calcium yttrium telluride (CaY2Te4) [C2/m]; ML-r²SCAN (remark: without LO-TO splitting); highest phonon wavenumber at q = 0 (without LO–TO splitting) 204 1/cm
Ti-Co-Bi compound Ti4Co2Bi [Fd-3m]; ML-r²SCAN (remark: without LO-TO splitting); highest phonon wavenumber at q = 0 (without LO–TO splitting) 296 1/cm
radium strontium oxide (RaSrO2) [R-3m]; ML-r2SCANh (remark: without LO-TO splitting); highest phonon wavenumber at q = 0 (without LO–TO splitting) 374 1/cm
Cs2Mn(SeO4)2·2H2O [P-1]; ML-r2SCAN+U (remark: without LO-TO splitting); highest phonon wavenumber at q = 0 (without LO–TO splitting) 3542 1/cm
TiTa2Al [P4/mmm]; ML-r²SCAN (remark: without LO-TO splitting); highest phonon wavenumber at q = 0 (without LO–TO splitting) 319 1/cm
clinopyroxene CaMnSi2O6; ML-r2SCAN+U (remark: without LO-TO splitting); highest phonon wavenumber at q = 0 (without LO–TO splitting) 1044 1/cm
BaMgGa4Ge2S12 [P3]; ML-r²SCAN (remark: without LO-TO splitting); highest phonon wavenumber at q = 0 (without LO–TO splitting) 431 1/cm
SrMg3B2C8 [P4/nmm]; ML-r²SCAN (remark: without LO-TO splitting); highest phonon wavenumber at q = 0 (without LO–TO splitting) 1877 1/cm
C4H10N4O2 [P-1]; ML-r2SCAN+rVV10 (remark: without LO-TO splitting); highest phonon wavenumber at q = 0 (without LO–TO splitting) 3438 1/cm
ScCr(BO3)2 [R-3]; ML-r2SCAN+U (remark: without LO-TO splitting); highest phonon wavenumber at q = 0 (without LO–TO splitting) 1247 1/cm
La4Al3GaN8 [P-1]; ML-r²SCAN (remark: without LO-TO splitting); highest phonon wavenumber at q = 0 (without LO–TO splitting) 779 1/cm
C2H7GdO8Se [P-1]; ML-r2SCAN+rVV10 (remark: without LO-TO splitting); highest phonon wavenumber at q = 0 (without LO–TO splitting) 3694 1/cm
CdS2O3·2H2O [P21/c]; ML-r2SCAN+D4 (remark: without LO-TO splitting); highest phonon wavenumber at q = 0 (without LO–TO splitting) 3625 1/cm
aluminum niobium molybdenum oxide (AlNbMoO7) [P21/c]; ML-r²SCAN (remark: without LO-TO splitting); highest phonon wavenumber at q = 0 (without LO–TO splitting) 1012 1/cm
Ca2Sc2Sb3Te [P6mm]; ML-r2SCAN+rVV10 (remark: without LO-TO splitting); highest phonon wavenumber at q = 0 (without LO–TO splitting) 249 1/cm
potassium nickel chromium fluoride (KNiCrF6) [P-31c]; ML-r2SCAN+U (remark: without LO-TO splitting); highest phonon wavenumber at q = 0 (without LO–TO splitting) 569 1/cm
nickel zinc palladium oxide (NiZnPdO4) [Imma]; ML-PBEsol+U (remark: without LO-TO splitting); highest phonon wavenumber at q = 0 (without LO–TO splitting) 635 1/cm
Zr2SiNiB2 [Immm]; ML-r²SCAN (remark: without LO-TO splitting); highest phonon wavenumber at q = 0 (without LO–TO splitting) 667 1/cm
Ba3Cu2O5 [Immm]; ML-r²SCAN (remark: without LO-TO splitting); highest phonon wavenumber at q = 0 (without LO–TO splitting) 485 1/cm
calcium rhenium oxide (Ca2Re2O7) [Ima2]; ML-r²SCAN (remark: without LO-TO splitting); highest phonon wavenumber at q = 0 (without LO–TO splitting) 823 1/cm
lutetium iron bismuth oxide (LuFe2BiO6) [Pc]; ML-r2SCAN+U (remark: without LO-TO splitting); highest phonon wavenumber at q = 0 (without LO–TO splitting) 657 1/cm
cesium gallium beryllium selenide (CsGaBeSe3) [Cmcm]; ML-r2SCAN+rVV10 (remark: without LO-TO splitting); highest phonon wavenumber at q = 0 (without LO–TO splitting) 550 1/cm
Ag2TiI6O18 [R-3]; ML-r²SCAN (remark: without LO-TO splitting); highest phonon wavenumber at q = 0 (without LO–TO splitting) 830 1/cm
Ba2LiSc4SbO11 [Amm2]; ML-r²SCAN (remark: without LO-TO splitting); highest phonon wavenumber at q = 0 (without LO–TO splitting) 736 1/cm